Learned estimates of DFT results for known or invented materials:

When a-Hf–Zr–Al–Ti–O (20.5 at.% Hf, 6.8 at.% Zr, 5.5 at.% Al, 1.4 at.% Ti and 65.8 at.% O) is calculated with ML-r²SCAN+rVV10 (remark: a learned potential made the glass), the density is 7.7 g/cc.
When a-Al–Si–Mg–O (17.4 at.% Al, 15.8 at.% Si, 4.5 at.% Mg and 62.3 at.% O) is calculated with an ML model of a learned potential, the density is 2.6 g/cc.
We ran ML-r²SCAN on Mo in dilute solid solution in rhenium (Re) [P6_3/mmc] and found that its ΔH_sol (elemental solute reference) is -0.1 eV.
When BaAlInO4 [Cm] is calculated with ML-r²SCAN, the low-frequency dielectric constant is 12.
When P-3m1 La2O3(0001) on Pna21 MgGeN2(010) is calculated with ML-r²SCAN+rVV10 with HSE06 band edges, the Ev(La2O3) - Ev(MgGeN2) is -0.8 eV.
When Gd3NbO7 [Pnma] is calculated with ML-r²SCAN (remark: without LO-TO splitting), the highest-frequency Γ mode without LO–TO splitting is 849 cm^-1.
When WB deposited on InGaP2 (001) is calculated with ML-r²SCAN, the interface energy E_int is 1.7 J m⁻².
When Mn on Sn's site in BaSnS3 [Pnma] is calculated with ML-HSE06 (remark: further charges may be stable), the trap level Et − Ev (0/-) is 0.7 eV.
When Mg8Sc3Ti2In12Au12 [Cmmm] is calculated with ML-r²SCAN, the modulus of elasticity in shear is 34 GPa.
When a Ti3In gate on a-Al2O3 is calculated with ML-r²SCAN (remark: a learned potential made the glass; this method failed a lab check), the effective metal work function is 3.8 eV.
We ran an ML model of a dielectric-dependent hybrid+SOC on the β-AlxIn1−xGaO3 (x = 0.5)/β-(AlxGa1−x)2O3 (x = 0.125) heterojunction (substrate: β-Al0.75In0.5Ga0.75O3(001)) (remark: this method failed a lab check) and found that its Ec(β-Al0.25Ga1.75O3) - Ec(β-Al0.5In0.5GaO3) is 0.1 eV.
We ran ML-r²SCAN+rVV10 on C13H12AgN3O3 [P-1] and found that its effective mass of electrons is 5 m₀.
When Al(111) on LaAlO3(11−20) (rhombohedral perovskite structure) is calculated with ML-r²SCAN+rVV10 (remark: this method failed a lab check), the reversible work per unit area to separate the interface into two free surfaces is 1.2 J m⁻².
We ran ML-r²SCAN on UHfZr2C4 [R3m] and found that its formation energy from the elements is -0.8 eV per atom.
We ran ML-r²SCAN on Ca3Y4Er2O12 [P2] and found that its optical dielectric constant calculated with r2SCAN is 3.7.
When P2_1/c Ag2SiS3 (001) with a P4/mmm SrNb4O6 (001) overlayer is calculated with ML-r²SCAN+rVV10 (remark: this method failed a lab check), the work per unit area to separate the interface into two free surfaces is 0.8 J m⁻².
When ZrNCl monolayer/Ag (100) is calculated with ML-r²SCAN+rVV10 with HSE06 band edges (remark: this method failed a lab check), the n-type Schottky barrier is 0.1 eV.
We ran ML-r²SCAN on Au in dilute solid solution in metallic silver (Ag) [P6_3/mmc] and found that its ΔH_sol (elemental solute reference) is -0.1 eV.
We ran ML-r²SCAN+rVV10 on the interface between Pt (001) and ZrN (001) (rock salt structure) (remark: this method failed a lab check) and found that its reversible work per unit area to separate the interface into two free surfaces is 4.1 J m⁻².
When a-Zr–Ta–Bi–O (20.8 at.% Zr, 8.4 at.% Ta, 3.2 at.% Bi and 67.5 at.% O) is calculated with ML-r²SCAN (remark: a learned potential made the glass), the ε(0) is 23.
When ZnSe/In0.1875Al0.8125As0.5625P0.4375 on GaAs(001) is calculated with ML-HSE06+SOC (remark: this method failed a lab check), the Ec(In0.1875Al0.8125As0.5625P0.4375) - Ec(ZnSe) is 0.1 eV.
When Li2Ca6Mg3HfS12 [C2/m] is calculated with ML-r²SCAN, the formation energy from the elements is -2.1 eV per atom.
When a-SiAsSbTe (atomic ratio Si:As:Sb:Te = 16:19:14:51) is calculated with ML-r²SCAN+D3 (remark: a learned potential made the glass), the predicted bandgap energy with band tails omitted is 1.2 eV.
We ran ML-r²SCAN+rVV10 on a-Al–Si–Hf–O–N (24.1 at.% Al, 9.5 at.% Si, 9.5 at.% Hf, 22.8 at.% O and 34.2 at.% N) (remark: a learned potential made the glass) and found that its formation energy per atom is -2.1 eV per atom.